# Learned estimates of DFT results for possibly hypothetical materials

Ba2YbB2S6Cl in P2_1/m, #11 was studied in ML-DFT-HSE06, where its estimated minimum direct band gap equals 1.90 eV.